# Surrogate-model predictions

| crystal | symmetry | case | method | remark | result |
|---|---|---|---|---|---|
| interface of PbTi0.25Hf0.75O3 with Ca0.5Pb0.5Sn0.5Ti0.5O3 on CaTiO3(001) | - | - | an ML model of a dielectric-dependent hybrid + SOC | this method failed a lab check | barrier height for holes going from PbHf0.75Ti0.25O3 to Ca0.5Pb0.5Sn0.5Ti0.5O3 -0.15 eV |
| film of Sc3In on In2AsP(001) | - | - | ML-r2SCAN with HSE06 band edges | this method failed a lab check | Schottky barrier to the conduction band -0.28 eV |
| Hg2P2O7·2H2O | P-1 | Y on Hg's site | ML-r2SCAN with HSE06 band edges | further charges may be stable | (+/0) donor level above the valence band 3.25 eV |
| (102)-oriented SrNaSeF surface | P4/nmm | from the bulk band edges | ML-DFT (r2SCAN) | - | ionization energy 4.48 eV |
| film of Rh2Ge on H-terminated diamond(001) | - | - | ML-DFT (r2SCAN) | - | interface energy E_int 1.60 J m⁻² |
| LiZr3S6 | R3 | - | ML-DFT (r2SCAN) | - | ΔHf -1.78 eV/atom |
| interface of Al0.125In0.875As with In0.6875Ga0.3125As0.75Sb0.25 on InAs(001) | - | - | ML-HSE06 + SOC | this method failed a lab check | barrier height for holes going from In0.875Al0.125As to In0.6875Ga0.3125As0.75Sb0.25 -0.28 eV |
| Y2W2C3 | C2/m | - | ML-DFT (r2SCAN) | - | estimated band gap Eg 0.00 eV |
| FrMg4Sb3 | P4/mmm | - | ML-r2SCAN+rVV10 | - | average electron effective mass 0.34 m_0 |
| CrGeO4 | Cmmm | - | ML-DFT (r2SCAN) | - | intraband plasma frequency 1.14 eV |
| HgZnSi2As4 | I-4 | - | ML-hybrid DFT (HSE06) | - | clamped-ion dielectric permittivity ε(∞) 11.7 |
| interface of Ga0.625Al0.375P with Zn0.375Cd0.25Mg0.375S on GaAs(110) | - | - | ML-HSE06 + SOC | this method failed a lab check | barrier height for holes going from Al0.375Ga0.625P to Zn0.375Cd0.25Mg0.375S 1.41 eV |